Approximate values from a learned model for possibly hypothetical materials:

We ran ML-r2SCAN meta-GGA on NaBiOS [Pcca] and found that its mean electron mass is 0.37 m_e.

When Au8Ga7InS16 [#3] is calculated with ML-r2SCAN meta-GGA, the mean electron mass is 0.39 m_e.

We ran ML-r2SCAN+rVV10 on C13H17NO2Se [#2] and found that its mean electron mass is 5.6 m_e.

We ran ML-r2SCAN meta-GGA on Cu3Er2RbSe5 [#63] and found that its mean electron mass is 0.55 m_e.

We ran ML-r2SCAN meta-GGA on V2AcCs3O8 [#164] and found that its mean electron mass is 2.16 m_e.

We ran ML-r2SCAN meta-GGA on NaO2 [#61] and found that its mean electron mass is 6.0 m_e.

We ran ML-r2SCAN meta-GGA on MgTlKF4 [#107] and found that its mean electron mass is 0.66 m_e.

We ran ML-r2SCAN+rVV10 on FrAs4O6F [#2] and found that its mean electron mass is 1.42 m_e.